1. Li2As(120) surface [Pnnm, #58]: ML-r²SCAN+rVV10 specific surface energy 0.66 J/m2
2. F-43m GaSb(100) on P4/mmm FeAl(101): ML-r²SCAN+rVV10 (remark: this method failed a lab check) work of separation 1.90 J/m2
3. AlMg3La4 [R-3m, #166]: ML-r²SCAN estimated energy gap 0.00 eV
4. SnHgNa2Te4 [I-42m, #121]: ML-HSEsol high-frequency dielectric constant 8.4
5. Pm-3m YPd3(110) on P-3m1 La2O2S(0001), fit 3: ML-r²SCAN+rVV10 with HSE06 band edges (remark: this method failed a lab check) electron barrier height 1.48 eV
6. SnCu2Hf2SrBa2S10 [P-1, #2]: ML-r²SCAN bulk modulus B 53 GPa
7. SnGa2CaO6 [R3, #146]: ML-r²SCAN ΔEf -2.24 eV per atom
8. CrNdOS2 [C2/m, #12], neutral oxygen vacancy (VO), oxygen-rich environment: ML-r²SCAN defect formation energy 5.41 eV
9. crystalline Re3Sr on amorphous HfO2 with 4.5 O/nm² between them: ML-r²SCAN (remark: a learned potential made the glass; this method failed a lab check) EWF 3.56 eV
10. a-SiO2 with an Au3Ti overlayer: ML-r²SCAN (remark: a learned potential made the glass; this method failed a lab check) EWF 4.33 eV
11. SnAl8La4GeP6 [P-4m2, #115]: ML-r²SCAN G-modulus 37.4 GPa
12. Hf9TiIn2 [P4/mmm]: ML-r²SCAN G-modulus 57 GPa
13. Sm2Nb10V2BiSb5 [P63/mmc]: ML-r²SCAN ρ(300 K) 104 micro-ohm cm
14. Ni10Sc2Li6As3O28 [P-1, #2], T/K = 300: ML-r²SCAN+U kL (no isotope scattering) 6.1 W/(m·K)
15. MnSeAsO6 [C2/c], at 300 K: ML-r²SCAN+U kL (no isotope scattering) 13.0 W/(m·K)
16. monolayer WSSe (Se side down) on Sn(101): ML-r²SCAN+rVV10 with HSE06 band edges (remark: this method failed a lab check) electron barrier height 1.10 eV